Estimates, from a fitted model

For each compound: ML-estimated Debye temperature [K]; ML-estimated room-temperature thermal conductivity [W/(cm K)]; ML-estimated highest phonon frequency [cm⁻¹]; ML-estimated isotropic shear modulus [gigapascals]; ML-estimated bulk modulus [GPa]
LiOs4Si12: 500 0.136 502 102 187
Fe3O2P2Sr2: 370 0.0383 549 58 90
Cr0.8Ru0.2 (space group Pm-3n): 500 0.134 305 100 216
K0.1Na0.9F: 460 0.072 298 27.6 45.6
Rh6ScSi4: 440 0.169 450 99 214
Bi6NiRu: 130 0.0409 181 17.7 55
PdSiTa: 340 0.097 408 90 211
Au0.6Pt0.4Te2: 180 0.0139 169 25.0 51
Zr2Ni0.39Fe0.61: 240 0.069 213 26.4 102
Al4CaPt2: 350 0.314 362 58 125
Sr0.2Ca0.8BiWO: 220 0.0213 517 41.2 84
Co7Cu: 430 1.10 283 74 177
Fe2LaPd3: 260 0.175 226 40.2 116
Cr2Pt3P5: 370 0.054 469 89 192
AlPtZr: 290 0.065 334 63 169
TlPd2Te: 150 0.119 177 19.5 81
CsS2V (space group R3m): 190 0.0154 440 13.1 27.9
Ba2CaP2: 220 0.0133 243 19.3 36.2
CGeP2: 370 0.182 979 39.3 53
CrGaFe0.4Co1.6 (space group F-43m): 390 0.063 264 70 186
BiCu4Lu (space group F-43m): 230 0.0196 226 42.2 102
As2ScTm6: 230 0.0318 210 37.5 64
Pt0.65Ir0.35 (space group Fm-3m): 300 0.79 188 115 311
SbYZn: 300 0.130 198 42.3 66
BaCaO5Y2: 430 0.0181 645 63 113
Cr1.089Te2As0.121: 200 0.0160 243 23.5 39.8
Au9Ga2Zr: 160 0.140 177 26.7 141
AsFeZr: 370 0.059 306 81 149
Bi0.9Pt0.1: 110 0.056 128 12.8 42.8
CCo4Zr5: 310 0.064 471 57 149
Cu5O18Pb4Te3: 320 0.0190 747 42.8 89
BN0.03As0.97: 650 3.39 775 125 143